None of the values below was calculated or measured; each is a machine-learned estimate of what the named method would yield. Some random noise has been added.

Applied to the interface between RuAl(110) and NiGe(011) (MnP structure) containing B at 0.86 monolayer coverage (remark: this method has passed no lab check, and failed one on pairs that react), estimated r2SCAN+rVV10 gives the relaxed work of separation as 2.8 J/m².
If you need the segregation energy per dopant atom for interstitial Pt at the interface of Si(111) with an overlayer of V3B2 (remark: an idealized interface), estimated r2SCAN gives about -3.00 eV.
What does estimated r2SCAN give for the relaxed adhesion energy (work per area to split the interface, minimized over which surface keeps the impurity) of a layer of Ru(0001) on a substrate of TiO2(110) (rutile structure) with S at 0.58 monolayer coverage sandwiched between them (remark: not checked against measurements)? 0.1 J/m².
Estimated HSE06 defect binding energy (pair and separate parts all uncharged, positive means bound) for a complex of the Ni interstitial and Cu at an interstitial site at nearest-neighbour separation in CdTe (F-43m): 0.8 eV.
This section concerns interstitial W in the interfacial region of La/Si(110) (remark: an idealized interface), whose segregation energy (negative when the best interface site is more stable than a site inside the semiconductor) in estimated r2SCAN is -2.5 eV.
For a system consisting of Be on the Ge sublattice at the plane of contact between Mo3Ge and Ge(001) (remark: an idealized interface), the estimated r2SCAN interface segregation energy (referenced to the dopant inside the semiconductor, negative if the best interface site attracts it) is -0.7 eV.
Modelling a single F interstitial at the junction of NiGa and Si(001) (remark: an idealized interface) with estimated r2SCAN, one finds that the interfacial dopant segregation energy is -1.21 eV.
With the estimated r2SCAN functional, the bulk-to-interface transfer energy (dopant energy at the best interface site minus that in the semiconductor) for a substitutional S atom at the interface of Si(110) with an overlayer of CoSi2 (remark: an idealized interface) works out to -1.6 eV.
Estimated HSE06 | the Zr interstitial immediately neighbouring Sb on the Si sublattice in Si | neutral-pair binding energy (positive when the pair is more stable than its separate neutral parts) | about 0.4 eV
Our estimated r2SCAN estimate of the relaxed work of adhesion for tetragonal zirconia-type ZrO2(001) coated with Pd(111), with 1.4e15 atoms/cm² of Cl at the boundary (remark: not checked against measurements) is 0.3 J/m².
In this work, the pair binding energy for the As-on-Si substitution as a nearest neighbour of O occupying one Si site in SiGe (F-43m) (remark: all defects neutral) at the estimated HSE06 level is 0.6 eV.
The value we adopt for the estimated r2SCAN+rVV10 relaxed film-substrate work of separation of an overlayer of Rh(111) on Ta-ended TaN(0001) (tungsten carbide structure) with 1.2e15 S atoms per square centimetre at the buried interface (remark: this method has passed no lab check, and failed one on pairs that react) is 1.5 J/m².
